Estimated by a model fitted to DFT

Within ML-predicted r2SCAN+rVV10, a La(111)/orthorhombic perovskite-structured LaScO3(010) stack (remark: this method failed a lab check: a work of adhesion's change between two substrates) is found to have a work of separation of 2.07 J m⁻².

NbSe2(0001) (P63/mmc) on Ga(111) (Cmce) was studied in ML-predicted r2SCAN+rVV10, where its work of separation equals 1.06 J m⁻².

Within ML-predicted r2SCAN+rVV10, Ti5Se4(110) (I4/m) on Er(10-10) (P63/mmc) is found to have a work of separation of 1.86 J m⁻².

Mo3Te4(01-12) (R-3) on TiGa3(101) (I4/mmm) was studied in ML-predicted r2SCAN+rVV10, where its work of separation equals 1.42 J m⁻².

a Na(110)/molybdenum disilicide-structured MoSi2(001) stack was studied in ML-predicted r2SCAN+rVV10 (remark: this method has passed no lab check, and failed one on pairs that react), where its work of separation equals 1.45 J m⁻².

Within ML-predicted r2SCAN+rVV10, In(001) (I4/mmm) on Bi2SiO5(100) (Cmc21) (remark: this method failed a lab check: work of separation) is found to have a work of separation of 0.89 J m⁻².

Cr(110) on TaN-ended TaN(0001) (ε-TaN structure) was studied in ML-predicted r2SCAN+rVV10 (remark: this method has passed no lab check, and failed one on pairs that react), where its work of separation equals 3.61 J m⁻².

Pd(110) (Fm-3m) on YCo5(10-10) (P6/mmm) was studied in ML-predicted r2SCAN+rVV10, where its work of separation equals 3.98 J m⁻².

Within ML-predicted r2SCAN+rVV10, Co2FeAl(100) (Fm-3m) on KCl(100) (Fm-3m) (remark: this method failed a lab check: work of separation) is found to have a work of separation of 0.44 J m⁻².

Within ML-predicted r2SCAN+rVV10, W(110) (Im-3m) on TiB(101) (Pnma) is found to have a work of separation of 4.9 J m⁻².

Cr3C(010) (Pnma) on SrAgP(0001) (P63/mmc) was studied in ML-predicted r2SCAN+rVV10 (remark: this method failed a lab check: work of separation), where its work of separation equals 3.09 J m⁻².

Within ML-predicted r2SCAN+rVV10, Pna21 LiB3O5(100) on P2/c InTaO4(010) is found to have a work of separation of 1.04 J m⁻².

SrSn2As2(0001) (R-3m) on GeTe(100) (Fm-3m) was studied in ML-predicted r2SCAN+rVV10 (remark: this method failed a lab check: work of separation), where its work of separation equals 0.37 J m⁻².

Within ML-predicted r2SCAN+rVV10, Ta3S2(010) (Aem2) on Ag2BaSnSe4(010) (I222) (remark: this method failed a lab check: work of separation) is found to have a work of separation of 0.27 J m⁻².

Within ML-predicted r2SCAN+rVV10, Au(111) (Fm-3m) on V3B4(001) (Immm) is found to have a work of separation of 3.54 J m⁻².

Within ML-predicted r2SCAN+rVV10, FePt(100) (P4/mmm) on CaMg2As2(0001) (P-3m1) (remark: this method failed a lab check: work of separation) is found to have a work of separation of 2.28 J m⁻².